tetragonal intermetallic Ac2Mg3Zn4Al [P-4m2] / ML-r2SCAN / width of the hyperbolic frequency range 0.000 eV
1T-CoS2 / ML-r²SCAN+rVV10 / width of the hyperbolic frequency range 0.000 eV
monoclinic AuSi2Te2 [C2/c] / ML-r²SCAN+rVV10 / width of the hyperbolic frequency range 0.143 eV
tetragonal HfIr2GaGe (hafnium iridium gallium germanide) [P4/nmm] / ML-r2SCAN / width of the hyperbolic frequency range 0.000 eV
orthorhombic intermetallic LaIr2Ga5 [Immm] / ML-r2SCAN / width of the hyperbolic frequency range 0.000 eV
hexagonal intermetallic Hf6NiAl2 [P-62m] / ML-r2SCAN / width of the hyperbolic frequency range 0.000 eV
rhombohedral ReGe7Sb4 [R-3] / ML-r²SCAN+rVV10 / width of the hyperbolic frequency range 0.000 eV
rhombohedral intermetallic Hf3NbIn8 [R3m] / ML-r2SCAN / width of the hyperbolic frequency range 0.000 eV
Zr4ZnP [I422] / ML-r2SCAN / width of the hyperbolic frequency range 0.000 eV
CrMnGa [P63/mmc] / ML-r2SCAN / width of the hyperbolic frequency range 0.000 eV
Zr2MnOs3 [Cmmm] / ML-r2SCAN / width of the hyperbolic frequency range 0.000 eV
tetragonal intermetallic AlInSn [I4/mmm] / ML-r2SCAN / width of the hyperbolic frequency range 0.000 eV
rhombohedral intermetallic Ca3Pt2Ag7 [R-3m] / ML-r2SCAN / width of the hyperbolic frequency range 0.000 eV
hexagonal BaZr3N4 (barium zirconium nitride) [P63/mmc] / ML-r2SCAN / width of the hyperbolic frequency range 0.000 eV
orthorhombic intermetallic SrAg2In [Pnma] / ML-r2SCAN / width of the hyperbolic frequency range 0.000 eV
YTa4Mn7N4 [P4/mmm] / ML-r2SCAN / width of the hyperbolic frequency range 0.014 eV
tetragonal Hf2ThAgN (hafnium thorium silver nitride) [P4/mmm] / ML-r2SCAN / width of the hyperbolic frequency range 0.000 eV
Yb2CoCu3Ge4 [C222] / ML-r2SCAN / width of the hyperbolic frequency range 0.000 eV
tetragonal intermetallic DyPdGaZn2 [I4/mmm] / ML-r2SCAN / width of the hyperbolic frequency range 0.000 eV
tetragonal Y2NbPt3Ge4 (yttrium niobium platinum germanide) [P-4m2] / ML-r2SCAN / width of the hyperbolic frequency range 0.000 eV
Y2Zr3Al2As2Rh3 [Imm2] / ML-r2SCAN / width of the hyperbolic frequency range 0.000 eV
Ca2Rh2Ge [C2/c] / ML-r2SCAN / width of the hyperbolic frequency range 0.000 eV
orthorhombic intermetallic Mg3Ni3In8 [Immm] / ML-r2SCAN / width of the hyperbolic frequency range 0.000 eV
Ca5Sc2Ga4Ge4 [P31m] / ML-r2SCAN / width of the hyperbolic frequency range 0.015 eV